Surrogate-model predictions

## 4H-SiC, P_Si-Li_i complex
ML-estimated HSE06 results
fixed-charge binding energy (q = 0): 0.97 eV

## monoclinic HfO2, Cd at a site normally held by Hf in the first coordination shell of substitutional Sr on the Hf site
surrogate HSE06 results
fixed-charge binding energy for Cd_Hf(0) + Sr_Hf(+1) → Cd_Hf–Sr_Hf(+1): 0.86 eV